Machine-learning estimates, not calculations

Q: What does ML-predicted HSE06 give for Cd on Ga's site next to Ti on Ga's site in alpha-GaN?
A: The equilibrium binding energy at the valence band's top is 0.24 eV.

Task: estimate the estimated HSE06 result for a complex of Ga in place of one Si atom and Mg replacing a C atom in 4H-SiC (remark: shallow levels aren't counted).
Answer: transition level above valence band (0/-1) 1.63 eV

Task: estimate the ML-predicted HSE06 result for the 1NN complex of an extra Ga atom between lattice sites with one Mo atom in place of a host Ga atom in β-Ga2O3 (remark: shallow levels aren't counted).
Answer: transition level for +4/+3 relative to the VBM 1.75 eV

Q: What does surrogate r2SCAN give for Ca(Zr) diffusing via V(Zr) with charge -6 in monoclinic ZrO2?
A: The kinetic barrier to long-range diffusion is 2.57 eV.

Task: estimate the ML-HSE06 result for Mg on Al's site next to interstitial Co in wurtzite AlN [P63mc] (remark: shallow levels aren't counted).
Answer: +2/+1 level below the conduction band minimum 4.93 eV

Task: estimate the ML-HSE06 result for Sc at a Hf site beside P at a Hf site in polar orthorhombic HfO2.
Answer: binding energy (positive if they attract) (P_Hf(-3) + Sc_Hf(-1) → P_Hf–Sc_Hf(-4)) -0.16 eV

Task: estimate the surrogate HSE06 result for diffusing Be interstitials carrying total charge +2 in rutile GeO2.
Answer: migration energy 0.75 eV

Task: estimate the ML-estimated HSE06 result for mobile interstitial Ta [+2] in In2O3 [Ia-3] (bixbyite).
Answer: energy barrier for diffusion (excluding formation) 1.76 eV

Q: What does estimated HSE06 give for a single Cl atom replacing O adjacent to the H interstitial in rock-salt MgO (remark: shallow levels aren't counted)?
A: The transition level for +2/0 relative to the VBM is 4.4 eV.

Q: What does estimated HSE06 give for one Y atom in place of a host Ga atom immediately neighbouring the Te_As substitutional defect in zinc-blende GaAs?
A: The binding energy with pair and constituents neutral is 0.05 eV.

Task: estimate the ML-HSE06 result for the B_Al-F_i complex in α-Al2O3.
Answer: reaction energy gain for B_Al(+1) + F_i(+1) → B_Al–F_i(+2) 0.84 eV

Task: estimate the ML-predicted HSE06 result for the V_Zr defect paired with the Cu interstitial at nearest-neighbour distance in Hf0.5Zr0.5O2 in hafnia's polar orthorhombic form, with Hf and Zr in alternate (001) planes (remark: shallow levels aren't counted).
Answer: thermodynamic charge transition level (+1/-1) from the valence band 1.41 eV

Task: estimate the ML-predicted HSE06 result for Ta migration by the interstitial mechanism in La2O3 [P-3m1] (hexagonal, charge +5).
Answer: energy barrier for diffusion (excluding formation) 1.91 eV

Task: estimate the ML-HSE06 result for the Si-on-N substitution in the first coordination shell of a single Sc atom replacing Si in beta-Si3N4 [P63/m].
Answer: binding energy (positive if they attract) (Sc_Si(+1) + Si_N(+2) → Sc_Si–Si_N(+3)) 4.97 eV

Task: estimate the ML-estimated HSE06 result for C on the O sublattice and a vacancy left by a missing O atom side by side in bixbyite Y2O3 (remark: shallow levels aren't counted).
Answer: ε(+4/+3) above the valence band maximum 2.44 eV

Q: What does ML-estimated HSE06 give for chlorine replacing a silicon atom next to palladium substituting for silicon in diamond cubic Si [Fd-3m]?
A: The binding energy of the -1 complex is 1.94 eV.